# Neural-network predictions for possibly hypothetical materials (not simulated directly)

Compound; Space group; Theory; Shear modulus μ [GPa]
Sn2VF8; C2/m, no. 12; ML-r2SCAN+U; 11.1